N3 Nb1 V2 (space group P-6m2, hexagonal), (20-23) surface | ML-DFT (r2SCAN) | E_surf: 2.90 J m-2
Ca1 Nb8 Sm2 Y5 (space group I4/mmm, tetragonal), (001) surface | ML-DFT (r2SCAN) | E_surf: 0.61 J m-2